## orthorhombic Au2SiS3 in Amm2, at T = 300 K
ML-r2SCAN+rVV10 results
lattice thermal conductivity κ_l in the absence of isotopic disorder: 3.8 W/(m K)

## elpasolite Cs2NaErCl6, substitutional O impurity at the Cl site (O_Cl)
ML-HSE06 results
remark: further charges may be stable; 4f levels left out
ε(0/-) − E_v: 2.47 eV

## Mg2Ge in Fm-3m, Li on Mg's site
ML-HSE06 results
remark: further charges may be stable
ε(0/-) − E_v: 0.02 eV

## tetragonal CsKBa5Nb8O26 in P4/mmm
ML-r²SCAN results
optical dielectric constant calculated with r2SCAN: 4.66

## GdAgSe2 in P21/c
ML-r2SCAN and HSE06 results
electronic contribution to the dielectric constant: 8.2

## hexagonal Ti4Nb5F4N5 in P6_3mc
ML-r²SCAN results
B_0: 179 GPa

## tetragonal BVO4 in I4_1/a
ML-r²SCAN results
r2SCAN-BTE orientationally averaged lattice thermal conductivity at room temperature in the isotopically pure limit: 11.8 W/(m K)

## tetragonal Be2SiTe4 in I-42m, (1 0 1) surface
ML-r2SCAN+rVV10 results
ionization potential (IP): 5.44 eV

## β-Al1.25Ga0.75O3/β-Al0.75In0.25GaO3 on β-Al0.75Ga1.25O3(−201)
an ML model of a dielectric-dependent hybrid + SOC results
remark: this method failed a lab check
CBO (β-Al0.75In0.25GaO3 − β-Al1.25Ga0.75O3): -0.58 eV

## amorphous Sb18Te18Ta4S60
ML-r2SCAN+rVV10 results
remark: a learned potential made the glass
density (d): 4.06 g/cc

## two-layer NbFeTe4 slab
ML-r2SCAN+rVV10 results
remark: this method failed a lab check
reversible work of separation per unit interface area: 0.365 J/m2

## monoclinic Mo18O49 in P2/m
ML-HSE06 results
predicted energy gap: 0.00 eV

## P21/c La2SiO5(010) on P-4m2 HgCdTe2(001) [zincblende (100)]
ML-r2SCAN+rVV10 with HSE06 band edges results
VBO (La2SiO5 − HgCdTe2): -2.41 eV

## orthorhombic cadmium telluromolybdate (CdMoTeO6) in P2_12_12
ML-r²SCAN results
electronic contribution to the dielectric constant: 4.53

## CdSb-type ZnAs(001) covered by bcc Ta(110)
ML-r2SCAN+rVV10 with HSE06 band edges results
remark: this method failed a lab check
n-type barrier height: 0.76 eV

## orthorhombic MnScMoO4 in Imma
ML-r2SCAN+U and HSE06 results
electronic contribution to the dielectric constant: 4.54